# Predictions of a model fitted to DFT

- Li₂RhO₂F in C2/m: ML-hybrid DFT (HSE06) estimated electronic band gap 3.46 eV
- La₃GaO₃N₂ in Pnma: ML-hybrid DFT (HSE06) estimated electronic band gap 2.23 eV
- TlW₂SbSe₆ in Pc: ML-HSE06+D3 estimated electronic band gap 1.33 eV
- BaGeS₃ in P2₁/c: ML-hybrid DFT (HSE06) estimated electronic band gap 3.34 eV
- Mg₉Be₂NiTe₈Se₄ in P1̄: ML-HSE06 with spin-orbit coupling estimated electronic band gap 1.66 eV
- Ag₂HgSiSeS₃ in Cm: ML-DD-r²SCANH with spin-orbit coupling estimated electronic band gap 1.53 eV
- CdAlAsSe in P3m1: ML-DD-RSH-CAM estimated electronic band gap 2.24 eV
- NiY2O4 in Ima2: ML-hybrid DFT (HSE06) estimated electronic band gap 3.50 eV
- Rh₂Hg₅Sn₄ in P4/mnc: ML-hybrid DFT (HSE06) estimated electronic band gap 0.00 eV
- In7As5Te3 in Cc: ML-hybrid DFT (HSE06) estimated electronic band gap 0.65 eV
- VTiCoAl in C2/c: ML-hybrid DFT (HSE06) estimated electronic band gap 0.05 eV
- LuBiO₃ in R3m: ML-hybrid DFT (HSE06) estimated electronic band gap 4.16 eV
- Al₂RhO₆ in P4₂/mnm: ML-hybrid DFT (HSE06) estimated electronic band gap 0.48 eV
- calcium magnesium tungstate in P1: ML-hybrid DFT (HSE06) estimated electronic band gap 4.76 eV
- Tl₂SeBr₂Cl₄ in C2/m: ML-hybrid DFT (HSE06) estimated electronic band gap 2.75 eV
- YThAlSnP₉Ir₅ in P4̄m2: ML-HSEsol estimated electronic band gap 0.00 eV